Machine-learning estimates, not calculations

NiO(100) grown on SrHfO3(010) was studied in estimated r²SCAN+rVV10, where its ideal work of separation equals 2.31 J/m2.

TiAl(101) on a MoB2(01−12) substrate was studied in estimated r²SCAN+rVV10 (remark: this method has passed no lab check, and failed one on pairs that react), where its ideal work of separation equals 3.92 J/m2.

Within estimated r²SCAN+rVV10, Cr5B3(101) grown on Au(110) is found to have an ideal work of separation of 3.28 J/m2.

Within estimated r²SCAN+rVV10, Cu2CdSiTe4(001) grown on SrTiN2(001) is found to have an ideal work of separation of 0.71 J/m2.

Within estimated r²SCAN+rVV10, NdGa2(10-12) grown on SrAgP(10-10) (remark: this method failed a lab check: work of separation) is found to have an ideal work of separation of 1.74 J/m2.

Within estimated r²SCAN+rVV10, PtSi(100) grown on ErSb(100) is found to have an ideal work of separation of 1.67 J/m2.

ZrIr3(111) grown on NdPt2(111) was studied in estimated r²SCAN+rVV10, where its ideal work of separation equals 4.07 J/m2.

Within estimated r²SCAN+rVV10, Co2MnSi(111) grown on ZrRu(111) is found to have an ideal work of separation of 4.39 J/m2.

Cu3NbSe4(100) grown on LiBr(110) was studied in estimated r²SCAN+rVV10, where its ideal work of separation equals 0.5 J/m2.

Within estimated r²SCAN+rVV10, MgAg(110) grown on Si2N2O(100) (remark: this method failed a lab check: work of separation) is found to have an ideal work of separation of 2.73 J/m2.

Ti(0001) grown on HfB12(111) was studied in estimated r²SCAN+rVV10, where its ideal work of separation equals 8.65 J/m2.

Within estimated r²SCAN+rVV10, YCu5(10-10) grown on SrV2O6(100) (remark: this method failed a lab check: work of separation) is found to have an ideal work of separation of 1.56 J/m2.

Zn(0001) on a Ti5Si3(10−10) substrate was studied in estimated r²SCAN+rVV10 (remark: this method has passed no lab check, and failed one on pairs that react), where its ideal work of separation equals 2.13 J/m2.

MnAs(10-11) grown on ZrTe(11-20) was studied in estimated r²SCAN+rVV10, where its ideal work of separation equals 1.93 J/m2.

Sc3InN(100) grown on ZrRh3(100) was studied in estimated r²SCAN+rVV10, where its ideal work of separation equals 4.27 J/m2.

TbAs(100) grown on HfTe2(0001) was studied in estimated r²SCAN+rVV10, where its ideal work of separation equals 0.42 J/m2.

Within estimated r²SCAN+rVV10, ferroelectric orthorhombic HfO2(110) grown on KAlF4(001) is found to have an ideal work of separation of 0.63 J/m2.

NaBr(100) grown on PtP2(100) was studied in estimated r²SCAN+rVV10, where its ideal work of separation equals 0.37 J/m2.

Within estimated r²SCAN+rVV10, Mo2GaC(0001) grown on K3AuO(100) (remark: this method failed a lab check: work of separation) is found to have an ideal work of separation of 0.95 J/m2.

Within estimated r²SCAN+rVV10, V6Si5(010) grown on Al(100) is found to have an ideal work of separation of 3.03 J/m2.

Within estimated r²SCAN+rVV10, SrO(100) grown on SrCl2(111) is found to have an ideal work of separation of 0.26 J/m2.

I4/m Hf5Te4(110) on R-3m Bi3Se4(0001) was studied in estimated r²SCAN+rVV10, where its ideal work of separation equals 0.84 J/m2.

Within estimated r²SCAN+rVV10, Co(0001) on a WO3(010) substrate (remark: this method failed a lab check: a work of adhesion's change between two substrates) is found to have an ideal work of separation of 1 J/m2.

P(010) grown on SrSi6N8(110) was studied in estimated r²SCAN+rVV10, where its ideal work of separation equals 0.86 J/m2.

Within estimated r²SCAN+rVV10, hexagonal La(0001) grown on Ni3Sn4(001) is found to have an ideal work of separation of 2.46 J/m2.

Within estimated r²SCAN+rVV10, MgPd(110) grown on ZrPtGe(100) is found to have an ideal work of separation of 2.76 J/m2.

V3B2(201) grown on W2B(001) was studied in estimated r²SCAN+rVV10, where its ideal work of separation equals 5.87 J/m2.

Within estimated r²SCAN+rVV10, Co2MnGe(100) grown on tetragonal YSi2(001) is found to have an ideal work of separation of 4.91 J/m2.

I4/mcm TiSb2(101) on P6/mmm LaZn5(0001) was studied in estimated r²SCAN+rVV10, where its ideal work of separation equals 1.96 J/m2.

IrGe4(10-10) grown on Pt3Ge2(001) was studied in estimated r²SCAN+rVV10, where its ideal work of separation equals 2.05 J/m2.

Within estimated r²SCAN+rVV10, P-6m2 MoP(0001) on P63/mmc Ti(10-10) is found to have an ideal work of separation of 5.2 J/m2.

Within estimated r²SCAN+rVV10, P-3m1 Zr5Te6(10-10) on Immm Sr2PdO3(001) (remark: this method failed a lab check: work of separation) is found to have an ideal work of separation of 0.39 J/m2.